Surrogate-model predictions for known or invented materials (not calculations):

When a (1 1 1)-oriented fcc palladium surface is calculated with an ML model of the study of adsorption in HSE06+D4 (starting from r2SCAN's structures), the ΔE_ads(CO) at the HSE06-D4 level is -2.20 eV.

We ran ML-DFT-r2SCAN on a (2 0 1)-oriented CdNb2Zr3 surface (space group P4/mmm, no. 123) and found that its F adsorption energy (r2SCAN) is -2.74 eV.

When a (1 0 1)-oriented AgSn4 surface (space group P4/nbm, no. 125) is calculated with an ML model of the study of adsorption in HSE06 (starting from r2SCAN's structures), the HSE06 adsorption energy of H2O is -0.15 eV.

When a (0 2 1)-oriented As3BiGa2Ge2 surface (space group Cm, no. 8) is calculated with ML-BEEF-vdW, on RPBE's structures, the BEEF-vdW hydrogen adsorption energy E_ads is -0.04 eV.